{"compound": "Cu2SiS3", "space_group": "Cmc21", "method": "ML-r²SCAN", "hole Frohlich coupling": 0.40}
{"compound": "Dy2O2S", "space_group": "I4/mmm", "method": "ML-r²SCAN", "hole Frohlich coupling": 2.83}
{"compound": "Cs2GeBr6", "space_group": "Fm-3m", "method": "ML-r2SCAN+rVV10 and r2SCAN", "hole Frohlich coupling": 4.5}
{"compound": "NiBi2O4", "space_group": "C2/m", "method": "ML-r²SCAN", "hole Frohlich coupling": 3.2}
{"compound": "LiBrO3", "space_group": "R3c", "method": "ML-r²SCAN", "hole Frohlich coupling": 5.7}
{"compound": "SrOHCs", "space_group": "Pnma", "method": "ML-r²SCAN", "hole Frohlich coupling": 7.6}
{"compound": "AlSr4Na4Si3N5O11", "space_group": "P31", "method": "ML-r²SCAN", "hole Frohlich coupling": 10.1}
{"compound": "Fe2MgSe2S2", "space_group": "P1", "method": "ML-r²SCAN", "hole Frohlich coupling": 1.12}
{"compound": "CaCdSe2", "space_group": "I-42d", "method": "ML-r²SCAN", "hole Frohlich coupling": 2.23}
{"compound": "La2SiMoO8", "space_group": "Cm", "method": "ML-r²SCAN", "hole Frohlich coupling": 7.5}
{"compound": "Y3AgSnSe7", "space_group": "P63", "method": "ML-r2SCAN+rVV10 and r2SCAN", "hole Frohlich coupling": 1.35}
{"compound": "Tl8Al2Li2GeS12", "space_group": "C2", "method": "ML-r²SCAN", "hole Frohlich coupling": 3.03}
{"compound": "SnIn2Ag2S6", "space_group": "Cc", "method": "ML-r²SCAN", "hole Frohlich coupling": 1.52}
{"compound": "InW", "space_group": "P63/mmc", "method": "ML-r2SCAN+rVV10 and r2SCAN", "hole Frohlich coupling": 0.304}
{"compound": "V2SrO6", "space_group": "P21/c", "method": "ML-r²SCAN", "hole Frohlich coupling": 4.6}
{"compound": "SnK2Se2S6", "space_group": "P-3", "method": "ML-r2SCAN+rVV10 and r2SCAN", "hole Frohlich coupling": 2.81}